# ML estimates for known or invented materials

Calculations on orthorhombic Sm$_{2}$MgO$_{4}$ (samarium magnesium oxide) (Pbam, No. 55) with ML-r²SCANh yield an energy of formation of -3.40 eV/atom. With ML-r²SCAN, we obtain for tetragonal SrAl$_{2}$SnPdS$_{2}$ (I$\bar{4}$m2, No. 119) an energy of formation of -1.05 eV/atom. With ML-HSE06+SOC, we obtain for GaSb/In$_{0.5625}$Al$_{0.0625}$Ga$_{0.375}$As grown on InP(001) (remark: this method failed a lab check) an electron barrier from the first layer into the second of -0.84 eV. With ML-r²SCAN, we obtain for tetragonal Ag-Cu compound AgCu$_{8}$ (I4/mmm, No. 139) an energy of formation of 0.07 eV/atom. Calculations on In$_{0.1875}$Al$_{0.0625}$Ga$_{0.75}$As/InAlAs (In fraction 0.25) grown on In$_{0.25}$Ga$_{0.75}$P(110) with ML-HSE06+SOC (remark: this method failed a lab check) yield an electron barrier from the first layer into the second of -0.12 eV. Calculations on a (001)-oriented surface of tetragonal Mg-Pd-Tm compound MgPd$_{2}$Tm$_{3}$ (P4/mmm, No. 123) with ML-r²SCAN yield an adsorption energy of H by r2SCAN of -0.75 eV. Calculations on tetragonal Rb$_{2}$NbSBr$_{5}$ (I4mm, No. 107) with ML-r²SCAN+rVV10 yield a hole mass of 1.58 m_e. Calculations on 1L arsenene contacted by NiSi$_{2}$(110) with ML-r²SCAN+rVV10 yield a unrelaxed work of separation of 0.63 J/m². With ML-r²SCAN, we obtain for hexagonal PrNi$_{3}$B$_{2}$ (praseodymium nickel boride) (P6/mmm, No. 191) a plasma frequency of 4.70 eV. Calculations on tetragonal AlCrWO$_{6}$ (aluminum chromium tungsten oxide) (P4$_{2}$nm, No. 102) with ML-r²SCAN+U and HSE06 yield an electronic permittivity of 4.98. With ML-r²SCAN, we obtain for tetragonal LaMgZr$_{2}$N (lanthanum magnesium zirconium nitride) (P4/mmm, No. 123) a predicted band gap of 0.00 eV. Calculations on orthorhombic BaCaHf$_{7}$O$_{16}$ (barium calcium hafnium oxide) (Pnma, No. 62) with ML-r²SCAN yield a static permittivity of 21.1. Calculations on amorphous Ge16Te48Se36 with ML-r²SCAN+D3 (remark: a learned potential made the glass) yield a formation energy of -0.01 eV/atom. Calculations on amorphous As50Sb13In13Se24 with ML-r²SCAN with HSE06's shift (remark: a learned potential made the glass; this method failed a lab check) yield a predicted Tauc gap of 0.63 eV. With ML-r²SCAN+rVV10 with HSE06 band edges, we obtain for a HoMg(111)/CuCrO$_{2}$(11$\bar{2}$0) Schottky contact (remark: this method failed a lab check; 4f levels left out) an electron barrier of 1.30 eV. With ML-r²SCAN, we obtain for tetragonal Sr$_{2}$AlTaO$_{6}$ (strontium aluminum tantalum oxide) (P4mm, No. 99) an energy of formation of -3.35 eV/atom. With ML-r²SCAN, we obtain for a CoGa/ZnO(0001) stack an interface energy of 1.03 J/m². Calculations on a single Ag ↔ Ni site swap in tetragonal Sc-Ni-Ag compound Sc$_{5}$Ni$_{4}$Ag (P4/mmm, No. 123) (charge: 0) with ML-r²SCAN yield an energy to exchange two nearby atoms of 0.08 eV. With ML-r²SCAN+rVV10 with HSE06 band edges, we obtain for a N antisite on the O site (N$_\text{O}$) in orthorhombic Zn(NH$_{3}$)TiO$_{3}$ (Pna2$_{1}$, No. 33) (remark: further charges may be stable) a transition level above valence band (0/-1) of 2.14 eV. Calculations on amorphous HfO$_{2}$–SnO$_{2}$–WO$_{3}$ (42 mol% HfO$_{2}$, 30 mol% SnO$_{2}$, 28 mol% WO$_{3}$) with ML-r²SCAN (remark: a learned potential made the glass) yield a static dielectric constant of 14.4. With ML-r²SCAN with HSE06 band edges, we obtain for a MoAl$_{5}$/ZnS(110) stack (remark: this method failed a lab check) an electron barrier of 1.13 eV. With ML-r²SCAN, we obtain for a ScAg/4H-SiC(0001) stack an interface energy of 1.13 J/m². Calculations on AlAs(110)/ZnGa$_{2}$Te$_{4}$(100) with ML-r²SCAN+rVV10 with HSE06 band edges yield a valence offset (film less substrate) of -0.22 eV. With ML-r²SCAN+U, we obtain for a (010)-oriented surface of clinopyroxene CaNiGe$_{2}$O$_{6}$ a surface energy of 0.95 J/m2. Calculations on PbSnO$_{3}$/CaHf$_{0.25}$Ti$_{0.75}$O$_{3}$ grown on SrTiO$_{3}$(001) with an ML model of a dielectric-dependent hybrid+SOC (remark: this method failed a lab check) yield an electron barrier from the first layer into the second of 0.14 eV. Calculations on monoclinic SbF$_{3}$ (P2, No. 3) with ML-r²SCAN+rVV10 yield a mean electron mass of 1.52 m_e. With ML-r²SCAN, we obtain for Li and Mg on each other's sites in Li2MgSiS4 (Pmn21) (charge: 0) an energy to exchange two nearby atoms of 0.58 eV. Calculations on an amorphous SiO$_{2}$/HfO$_{2}$ stack with a layer of molybdenum oxide with ML-r²SCAN (remark: a learned potential made the glass; this method failed a lab check; the HfO2 is largely crystalline) yield a threshold shift of -0.245 V. Calculations on La2Si2O7 (C2) with ML-PBE0 yield an electronic permittivity of 3.09. With ML-r²SCAN, we obtain for the (110) surface of InNp2I5 (Cmcm) an ionization energy of 4.93 eV. Calculations on bcc W(110) on Nb$_{4}$O$_{5}$(100) with ML-r²SCAN+rVV10 (remark: this method failed a lab check) yield a work of separation of 4.03 J/m². With ML-HSE, we obtain for a substitutional N impurity at the Se site (N$_\text{Se}$) in monoclinic Si$_{2}$Se$_{3}$S (Cm, No. 8) (remark: further charges may be stable) a transition level above valence band (0/-1) of 1.04 eV.